* NaTeF5 (Pnma): ML-HSE06 electronic part of the relative permittivity (ε_el) 2.10
* AlTiBiHfOx glass (Al:Ti:Bi:Hf = 46:33:14:7): ML-r²SCAN+rVV10 (remark: a learned potential made the glass) formation energy -3.06 eV per atom